Neural-network predictions for real and hypothetical materials (not first-principles results):

When P4/mmm BaNb4O6(001) on F-43m SiC(110) is calculated with ML-r²SCAN+rVV10 (remark: this method failed a lab check), the work of separation per unit area is 1.80 J m⁻².

When P63/mmc Ti(0001) on Cmc21 WP2(010) is calculated with ML-r²SCAN+rVV10 (remark: this method failed a lab check), the work of separation per unit area is 3.94 J m⁻².

We ran ML-r²SCAN+rVV10 on fcc Pt(100)/CrB-type NiB(111) (remark: this method failed a lab check) and found that its work of separation per unit area is 4.30 J m⁻².

We ran ML-r²SCAN+rVV10 on cubic Laves phase PrPt2(100)/tetragonal Ba2ZrO4(110) (remark: this method failed a lab check) and found that its work of separation per unit area is 1.66 J m⁻².

When hexagonal NiAs(10-10)/cubic GaN(110) is calculated with ML-r²SCAN+rVV10 (remark: this method failed a lab check), the work of separation per unit area is 1.31 J m⁻².

We ran ML-r²SCAN+rVV10 on R-3m LiCoO2(10-14) on Fm-3m Cu(111), fit 3 (remark: this method failed a lab check) and found that its work of separation per unit area is 1.71 J m⁻².

When orthorhombic AlInN2(010) [wurtzite (10-10)]/monoclinic HfZrO4(001) [ferroelectric hafnia (100)] is calculated with ML-r²SCAN+rVV10 (remark: this method failed a lab check), the work of separation per unit area is 1.62 J m⁻².

We ran ML-r²SCAN+rVV10 on Cmcm ScGe(001) on Fm-3m ThP(100) (remark: this method failed a lab check) and found that its work of separation per unit area is 1.47 J m⁻².

We ran ML-r²SCAN+rVV10 on cubic GeTe(111)/orthorhombic PbBr2(001) (remark: this method failed a lab check) and found that its work of separation per unit area is 0.34 J m⁻².

We ran ML-r²SCAN+rVV10 on fcc Ac(111)/cubic TaC(100) (remark: this method failed a lab check) and found that its work of separation per unit area is 2.13 J m⁻².

We ran ML-r²SCAN+rVV10 on tetragonal BaTiO3(100)/monoclinic As2Te3(201) (remark: this method failed a lab check) and found that its work of separation per unit area is 0.36 J m⁻².

We ran ML-r²SCAN+rVV10 on cubic NaCl(100)/cubic In2O3(110) (remark: this method failed a lab check) and found that its work of separation per unit area is 0.68 J m⁻².

We ran ML-r²SCAN+rVV10 on cubic CrN(100)/cubic Si(100) (remark: this method failed a lab check) and found that its work of separation per unit area is 1.72 J m⁻².

When hexagonal InN(10-10)/hexagonal Ru(0001) is calculated with ML-r²SCAN+rVV10 (remark: this method failed a lab check), the work of separation per unit area is 2.86 J m⁻².

When rhombohedral CaPdF6(01-12)/cubic Mg2Ge(110) is calculated with ML-r²SCAN+rVV10 (remark: this method failed a lab check), the work of separation per unit area is 4.09 J m⁻².

When Pu2C3-type Y2C3(110)/cubic ZrO2(110), fit 2 is calculated with ML-r²SCAN+rVV10 (remark: this method failed a lab check), the work of separation per unit area is 2.08 J m⁻².

When Fm-3m LaP(100) on I-42d CuInS2(110) is calculated with ML-r²SCAN+rVV10 (remark: this method failed a lab check), the work of separation per unit area is 0.83 J m⁻².

When orthorhombic Li2PdO2(011)/cubic GaAs(110) is calculated with ML-r²SCAN+rVV10 (remark: this method failed a lab check), the work of separation per unit area is 0.43 J m⁻².

We ran ML-r²SCAN+rVV10 on orthorhombic ZnGeN2(100)/cubic SrTiO3(100) (remark: this method failed a lab check) and found that its work of separation per unit area is 2.41 J m⁻².

We ran ML-r²SCAN+rVV10 on tetragonal SrGa4(112)/perovskite LaRhO3(001) (remark: this method failed a lab check) and found that its work of separation per unit area is 2.19 J m⁻².

We ran ML-r²SCAN+rVV10 on cubic YSe(100)/TiSi2(001) [Fddd] (remark: this method failed a lab check) and found that its work of separation per unit area is 1.61 J m⁻².

We ran ML-r²SCAN+rVV10 on monoclinic Hf2Te(001)/tetragonal SrWO4(101) (remark: this method failed a lab check) and found that its work of separation per unit area is 0.68 J m⁻².

We ran ML-r²SCAN+rVV10 on monoclinic TaTe2(20-1)/tetragonal HfSiS(001) (remark: this method failed a lab check) and found that its work of separation per unit area is 0.33 J m⁻².

We ran ML-r²SCAN+rVV10 on I4/mmm In(001) on R-3m Bi4Te3(10-11) (remark: this method failed a lab check) and found that its work of separation per unit area is 0.72 J m⁻².

When P-4m2 AlInP2(100) [zincblende (110)] on P63mc AlSb(11-20) is calculated with ML-r²SCAN+rVV10 (remark: this method failed a lab check), the work of separation per unit area is 1.23 J m⁻².

We ran ML-r²SCAN+rVV10 on Fm-3m NaF(100) on P63/mmc Zr(10-10) (remark: this method failed a lab check) and found that its work of separation per unit area is 0.87 J m⁻².

When monoclinic YTaO4(001)/cubic Si(110) is calculated with ML-r²SCAN+rVV10 (remark: this method failed a lab check), the work of separation per unit area is 1.33 J m⁻².

When orthorhombic Co2Si(100)/X1-La2SiO5(010) is calculated with ML-r²SCAN+rVV10 (remark: this method failed a lab check), the work of separation per unit area is 1.54 J m⁻².

When P6/mmm ZrB2(10-11) on Cmcm CaAg(010) is calculated with ML-r²SCAN+rVV10 (remark: this method failed a lab check), the work of separation per unit area is 1.88 J m⁻².

We ran ML-r²SCAN+rVV10 on orthorhombic SrCaGe(100)/orthorhombic BaTiO3(010) (remark: this method failed a lab check) and found that its work of separation per unit area is 1.12 J m⁻².

We ran ML-r²SCAN+rVV10 on hexagonal Ta3AlC2(0001)/orthorhombic BaSiN2(010) (remark: this method failed a lab check) and found that its work of separation per unit area is 0.67 J m⁻².

When cubic InP(110)/cubic BeS(110), fit 2 is calculated with ML-r²SCAN+rVV10 (remark: this method failed a lab check), the work of separation per unit area is 0.26 J m⁻².